Machine-learning estimates, not calculations

At the ML-predicted HSE06 level, Mn on the Hf site next to an O vacancy in monoclinic HfO2 (remark: shallow levels aren't counted) shows a transition level for -1/-2 relative to the VBM of 4.65 eV.
According to ML-estimated HSE06, the I-on-N substitution adjacent to Mg at a site normally held by Ga in α-GaN has an association energy for I_N(+2) + Mg_Ga(-1) → I_N–Mg_Ga(+1) of 1.44 eV.
According to surrogate HSE06, Ag on Si's site next to interstitial Cu in 4H-SiC in P63mc (remark: shallow levels aren't counted) has a transition level above valence band (-1/-2) of 1.91 eV.
According to ML-predicted HSE06, Lu substituting for Ga with Cu on the Ga sublattice as its nearest neighbour in monoclinic Ga2O3 (remark: shallow levels aren't counted) has a -1/-2 charge-state transition energy above the VBM of 2.83 eV.